Estimates, from a fitted model

For each compound: ML-estimated room-temperature thermal conductivity [W/(m K)]; ML-estimated formation enthalpy [eV per atom]
cubic Ba2O (barium oxide) (Pn-3m): 5.5 -1.9
AuNiSb (gold nickel antimonide): 30 -0.17
S0.97Al0.03: 2.2 -0.09
FeTe3Ir: 3.2 -0.26
WS1.72Se0.28 (P63/mmc): 53 -0.9
CdO0.97S0.03: 5.8 -1.3
CaZrV2O8 (calcium zirconium vanadium oxide): 3.8 -3.0
CsAg1.92Li0.08I3: 0.15 -0.8